# Properties predicted by machine learning for materials that may not exist (not first-principles results)

Compound & Symmetry & Functional & Formation energy from the elements [eV atom⁻¹] \\
\hline
monoclinic Nd$_{2}$Ce$_{3}$AcN$_{6}$ & C2/m, #12 & ML-r2SCAN & -1.59 \\
tetragonal Ni$_{3}$Se & I4/mmm, #139 & ML-r2SCAN & -0.05 \\
Ra4PbO5 & P3 & ML-r2SCAN+rVV10 & -2.39 \\
C17H17BTi2Te & P21 & ML-r2SCAN+rVV10 & -0.10 \\
triclinic GaPa$_{4}$Se$_{3}$ & P$\bar{1}$, #2 & ML-r2SCAN & -1.09 \\
monoclinic Bi$_{2}$W$_{2}$O$_{7}$ & C2/m, #12 & ML-r2SCAN+U & -1.71 \\
monoclinic cupric molybdate & Pc, #7 & ML-r2SCAN+U & -1.52 \\
Y2CuRu2O9 & Pmmn & ML-r2SCAN & -2.06 \\